Approximate values from a learned model for known or invented materials.

[ML-r²SCAN with HSE06's shift] (Bi2O3)0.274(TiO2)0.446(PbO)0.28 glass (remark: a learned potential made the glass; this method failed a lab check): estimated Tauc gap = 3.40 eV
[ML-r²SCAN with HSE06's shift] amorphous Si83Nb17 oxynitride with 55% N (remark: a learned potential made the glass; this method failed a lab check): estimated Tauc gap = 3.39 eV
[ML-r²SCAN with HSE06's shift] amorphous B72Si28 oxynitride with 11% N (remark: a learned potential made the glass; this method failed a lab check): estimated Tauc gap = 6.06 eV
[ML-r²SCAN with HSE06's shift] Ga5As49Te46 glass (remark: a learned potential made the glass; this method failed a lab check): estimated Tauc gap = 0.71 eV